Approximate values from a learned model

cubic Cu3Au(100) contact to cubic PbSe(111) by ML-r2SCAN+rVV10 with HSE06 band edges (remark: this method failed a lab check) => Schottky barrier to the valence band 0.5 eV
EuBe2Sn2 [P4/nmm] by ML-r²SCAN => volume dependence of the magnetic moment, ∂ln m/∂ln V 0.0
MoRh4Al3 [Pmmm] by ML-r²SCAN => volume dependence of the magnetic moment, ∂ln m/∂ln V 4.1
P63/mmc Zr(0001) on I-42d AgInTe2(001) by ML-r2SCAN+rVV10 with HSE06 band edges (remark: this method failed a lab check) => Schottky barrier to the valence band 0.5 eV